formula  symmetry  case  method  remark  result
Ca3Mn2Zn3SiPt6  F-43m  -  ML-r²SCAN  -  plasma frequency 2.95 eV
Fe2Te3O9  Pnma  Mg on Fe's site  ML-HSE  further charges may be stable  transition level above valence band (0/-1) 0.29 eV
film of ScTa on SiO2  -  -  ML-r²SCAN  a learned potential made the glass  unrelaxed work of separation 3.44 J/m²
Ru(0001) on NaF(110) (rock salt structure)  -  -  ML-r2SCAN+rVV10 with HSE06 band edges  -  electron barrier 3.56 eV
C3H11IN2  P-1  -  ML-r²SCAN  -  mean lattice thermal conductivity with one isotope of each element at 300 K by the Boltzmann equation in r2SCAN 1.14 W/(m K)
Ti4N  Cmmm  -  ML-r2SCAN+rVV10  -  predicted band gap 0.00 eV
ordered SnTe0.5Se0.5  R3m  substitutional In impurity at the Sn site (In_Sn), growth conditions giving the lowest defect formation energy  ML-r2SCAN+rVV10 with HSE06 band edges  further charges may be stable  formation energy with Fermi level in mid gap 0.20 eV
β-Al1.25In0.25Ga0.5O3–β-(In0.125Ga0.875)2O3 heterointerface grown on β-AlGaO3(010)  -  -  an ML model of a dielectric-dependent hybrid + SOC  this method failed a lab check  electron barrier from the first layer into the second -1.03 eV
SnS (100) (Pnma) with a TiW (110) (Fd-3m) [bcc (110)] overlayer  -  -  ML-r2SCAN+rVV10 with HSE06 band edges  this method failed a lab check  electron barrier 0.29 eV
YMoO3  R3c  -  ML-HSE  -  electronic permittivity 4.98
PrScO3 (100) (Pnma)/SnO2 (01-11) (P3_221) heterojunction  -  -  ML-r2SCAN+rVV10 with HSE06 band edges  4f levels left out  valence offset (film less substrate) 0.97 eV
Ca2MnTiO6  P2_1/c  -  ML-r2SCAN+U  -  hole mass 4.0 m_e